ML-HSE06 gives a (010)-oriented surface of calcium trisulfide (Aea2) (from the bulk band edges) an ionization potential of 5.43 eV.
ML-HSE06 predicts that the (011) surface of C24H19NO5S (P1) (from the bulk band edges) has an ionization potential of 5.99 eV.
ML-r2SCAN predicts that a (107)-oriented surface of Ba2MnF6 (I4/mmm) (from the bulk band edges) has an ionization potential of 5.08 eV.
ML-HSE06 predicts that a (0001)-oriented surface of CaAl2Sb2O7 (R32) (from the bulk band edges) has an ionization potential of 5.72 eV.